Crystal  Space group  Case  Method  Remark  Result
junction between In<sub>0.3125</sub>Al<sub>0.6875</sub>Sb and InSb, strained to In<sub>0.8125</sub>Al<sub>0.1875</sub>Sb (001)  -  -  ML-HSE06 + SOC  this method failed a lab check  valence-band offset (In<sub>0.3125</sub>Al<sub>0.6875</sub>Sb minus InSb) -0.21 eV
a-SiO<sub>2</sub>/a-HfO<sub>2</sub> heterostructure with a ternary oxide interlayer of 75 cation% Lu and 25 cation% Ba  -  -  ML-r²SCAN  a learned potential made the glass; this method failed a lab check; the HfO2 is largely crystalline  change in threshold voltage -0.580 V
Sr<sub>2</sub>Ni<sub>7</sub>ZnP<sub>3</sub>  I-4m2  neutral zinc vacancy, Zn-rich  ML-r²SCAN  -  energy of formation 2.27 eV
B<sub>53</sub>H<sub>24</sub>Mo<sub>14</sub>N<sub>9</sub> glass (density 1.851 g/cm³)  -  -  ML-r²SCAN+rVV10  a learned potential made the glass  modulus of elasticity in tension 153 GPa